Surrogate-model predictions

hexagonal Re(0001) grown on tetragonal BaSe₃(100) by ML-r²SCAN+rVV10 (remark: this method failed a lab check: work of separation) → separation work 3 J m⁻²